Machine-learning estimates for real and hypothetical materials (not first-principles results):

AgAl(SeO₄)₂ in C2/m was studied in ML-DFT-r2SCAN, where its shear modulus of elasticity equals 29.4 GPa.